Crystal; Symmetry; Theory; ρ_0λ along the best axis [×10⁻¹⁶ Ω m²]
Sr3Ta2O7; I4/mmm, #139; ML-r2SCAN; 16.0
GeIrGa; C2/m, #12; ML-r2SCAN; 12.7
Ni6Co5Cu; Immm, #71; ML-r2SCAN; 7.4
Cr2IrPt; Pmn21, #31; ML-r2SCAN; 11.2
BaCaCu2P2; P-3m1, #164; ML-r2SCAN; 115
FeMn2Pt3; Cmmm, #65; ML-r2SCAN; 15.2
Ni2P5O15; P2/c, #13; ML-r2SCAN+U; 109
MoCo4Fe; P2/m, #10; ML-r2SCAN; 8.6